To the reader: each result here is what a machine-learned model estimates the named functional would give, not a calculation or measurement. Some random noise has been added.

We report the ML-estimated HSE06 binding energy (neutral pair from neutral constituents, energy released on pairing) for Nb on Y's site next to interstitial Ti in cubic Y2O3 (Ia-3) as 1.5 eV.
ML-estimated r²SCAN interfacial work of separation (both surfaces relaxed, impurity retained by the one that binds it more strongly) for the Pt(001)/SiO$_2$(101) (α-cristobalite type) junction incorporating carbon at an areal density of 4.9 nm^-2 (remark: not checked against measurements): 0.02 J/m^2.
Turning to substitutional antimony on the Si site at the PtSn/Si(110) interface (remark: an idealized interface), the ML-estimated r²SCAN interface segregation energy amounts to -0.95 eV.
We consider the (Ptᵢ + Scᵢ) complex in α-tin monoxide (No. 129), for which the ML-estimated HSE06 binding energy (positive if they attract) (between neutral defects) is 1.5 eV.
ML-estimated HSE06 predicts the binding energy (neutral defects, energy cost of separating the pair) for a Sb–Br defect pair (Sb_Se–Br_Se) in zinc selenide to be 2.1 eV.
Note on bismuth at a site normally held by Si at the interface between HfSi$_2$ (C49) and SiGe(001) (remark: an idealized interface): bulk-to-interface segregation energy with ML-estimated r²SCAN is -1.40 eV.
The ML-estimated HSE06 functional places the interstitial trapping energy for interstitial chromium bound to a complex of one vacancy and one Ga on adjoining lattice sites in diamond cubic Si (Fd-3m) (remark: all defects neutral) at 2.40 eV.
When the Ir(111)/wurtzite-structured ZnO(10$\bar{1}$0) stack with 13.9 titanium atoms per square nanometre between the layers (remark: this method failed a lab check: a work of adhesion's change between two substrates) is treated with ML-estimated r²SCAN+rVV10, the relaxed interfacial work of separation is 3.3 J/m^2.
The best-site segregation energy (interface minus semiconductor interior) that ML-estimated r²SCAN assigns to substitutional silicon on the Ge site at the interface of Ge(001) with an overlayer of La$_{0.6}$Al$_{0.4}$O$_{1.5}$ (remark: an idealized interface; a learned potential made the glass) is -2.22 eV.
With the ML-estimated HSE06 functional, the complex binding energy (positive means attraction) for neutral pair from neutral constituents for the Hf_Ge–C_i complex in rutile GeO2 works out to 0.1 eV.
Based on ML-estimated r²SCAN, the segregation energy for the sulfur-on-Ge substitution at an interface site in the PdSi (MnP type)/Ge(111) stack (remark: an idealized interface) is estimated at -2.0 eV.
The ML-estimated HSE06 functional places the Eb for neutral defects (isolated defects minus complex) for a substitutional rhenium dopant adjacent to interstitial titanium in Ge (germanium) at 2.2 eV.
Checked the ML-estimated HSE06 association energy (neutral defects, positive = bound) for a defect pair of copper substituting for silicon and zirconium substituting for germanium in zinc blende Si0.5Ge0.5 (F-43m, chemically ordered alloy) and got about 1.5 eV.
ML-estimated HSE06 predicts the attachment energy (one extra neutral interstitial joining a neutral cluster, positive if bound) for the defect in Ge made by adding an interstitial tungsten atom to a vacancy decorated with three Zn on adjacent substitutional sites to be 1.83 eV.
For an interstitial hydrogen atom at the Si(111) face beneath a layer of Mo$_3$Ge (A15) (remark: an idealized interface), the ML-estimated r²SCAN interfacial segregation energy is -1.1 eV.
In ML-estimated r²SCAN, the relaxed separation work associated with the interface between Au(111) and C40-structured TaSi$_2$(11$\bar{2}$1) containing 1.3e15 boron atoms per square centimetre (remark: not checked against measurements) is 1.3 J/m^2.
The ML-estimated r²SCAN functional places the relaxed work of separation (cost per unit area of detaching the film, with the impurity on the more favourable face) for the interface between Cu(001) and ζ-Fe2N-structured V$_2$C(111) containing chlorine at an areal density of 3.4 nm^-2 (remark: not checked against measurements) at 1.0 J/m^2.
For the TiB$_2$/Si(111) interface with sulfur on the Si sublattice (remark: an idealized interface), the bulk-to-interface segregation energy expected from ML-estimated r²SCAN is -3.09 eV.
